Estimated by a model fitted to DFT

ML-estimated r2SCAN+rVV10 gives rhombohedral BaGeF<sub>6</sub>(01-12) on a rhombohedral GeTe(11-20) substrate a work of interfacial separation of 0.3 J/m².
ML-estimated r2SCAN+rVV10 gives orthorhombic Cu<sub>2</sub>SnTe<sub>3</sub>(010) on a cubic Mg<sub>2</sub>Si(110) substrate (remark: this method failed a lab check: work of separation) a work of interfacial separation of 1.3 J/m².
ML-estimated r2SCAN+rVV10 gives tetragonal TiGa<sub>3</sub>(112) on a trigonal Ta<sub>2</sub>C(10-10) substrate a work of interfacial separation of 4.3 J/m².
ML-estimated r2SCAN+rVV10 predicts that tetragonal MoSi<sub>2</sub>(101) on a cubic ThTe(100) substrate has a work of interfacial separation of 3.6 J/m².
ML-estimated r2SCAN+rVV10 predicts that cubic ZrRh<sub>3</sub>(110) on an orthorhombic CaAg(001) substrate has a work of interfacial separation of 3 J/m².
ML-estimated r2SCAN+rVV10 predicts that hexagonal Ru(10-10) on a rhombohedral TlSbTe<sub>2</sub>(0001) substrate (remark: this method failed a lab check: work of separation) has a work of interfacial separation of 1.3 J/m².
ML-estimated r2SCAN+rVV10 gives a film of Ca(111) on Nb<sub>2</sub>O<sub>5</sub>(110) (B-type pentoxide structure) (remark: this method failed a lab check: a work of adhesion's change between two substrates) a work of separation (WoS) of 3 J/m².
ML-estimated r2SCAN+rVV10 predicts that tetragonal Pa(110) on a rhombohedral BaTiF<sub>6</sub>(11-20) substrate (remark: this method failed a lab check: work of separation) has a work of interfacial separation of 1.3 J/m².
ML-estimated r2SCAN+rVV10 predicts that a film of Ni(111) on TaSi<sub>2</sub>(11−21) (C40 structure) (remark: this method has passed no lab check, and failed one on pairs that react) has a work of separation (WoS) of 4.5 J/m².
ML-estimated r2SCAN+rVV10 gives P63/mmc Ru(0001) on I-42m Cu2CdGeTe4(103) (remark: this method failed a lab check: work of separation) a work of interfacial separation of 2.5 J/m².
ML-estimated r2SCAN+rVV10 predicts that W(111) [Pm-3n] on a hexagonal YSi<sub>2</sub>(11-20) substrate has a work of interfacial separation of 4.3 J/m².
ML-estimated r2SCAN+rVV10 predicts that trigonal Ge<sub>2</sub>Sb<sub>2</sub>Te<sub>5</sub>(0001) on a rhombohedral Ga<sub>2</sub>O<sub>3</sub>(0001) substrate has a work of interfacial separation of 0.4 J/m².